| compound | theory | remark | elastic modulus [GPa] |
|---|---|---|---|
| amorphous SiB0.923 (2.507 g/cm3) | ML-r2SCAN+rVV10 | a learned potential made the glass | 175 |
| amorphous Sb21As32Hf47 | ML-r2SCAN+rVV10 | a learned potential made the glass | 82 |
| amorphous FeCoB (atomic ratio Fe:Co:B = 87:3:10) | ML-r²SCAN | a learned potential made the glass; the modulus is about 15% above a fully relaxed glass's | 155 |
| amorphous Si0.67B0.15C0.18 (mass density 2.035 g cm⁻³) | ML-r2SCAN+rVV10 | a learned potential made the glass | 103 |